# Estimates from a network trained on simulations for materials that may not exist (not calculations)

| crystal | symmetry | theory | remark | result |
|---|---|---|---|---|
| amorphous 86.2HfO$_2$·6.4Sc$_2$O$_3$·7.4SiO$_2$ | - | ML-r2SCAN+rVV10 | a learned potential made the glass | gravimetric density 8.45 g/cm3 |
| Ni$_2$PtS | I4/mmm | ML-r2SCAN | - | estimated E$_{gap}$ 0.00 eV |